Estimated by a model fitted to DFT

Calculations on a defect pair of a Zn substitutional on Al and Mn in an interstitial position in alpha-Al₂O₃ with surrogate DFT-HSE06 (remark: shallow levels aren't counted) yield a (2−/−) double acceptor level above the valence band of 7.6 eV.

With ML-estimated DFT-HSE06, we obtain for C on Ga's site next to interstitial H in zinc-blende GaAs (F-43m) an association energy (positive = bound) for (C(Ga)-Hᵢ)•• from C(Ga)• + Hᵢ• of 0.73 eV.

With estimated DFT-HSE06, we obtain for a defect pair of a K substitutional on Hf and Cr in an interstitial position in monoclinic HfO₂ (remark: shallow levels aren't counted) a (2−/−) double acceptor level above the valence band of 3.63 eV.

With surrogate DFT-HSE06, we obtain for a defect pair of a La substitutional on Hf and a Ta substitutional on Zr in HfZrO₄ (Pc, No. 7) (ordered alloy) an association energy (positive = bound) for (La(Hf)-Ta(Zr))• from La(Hf)× + Ta(Zr)• of 0.12 eV.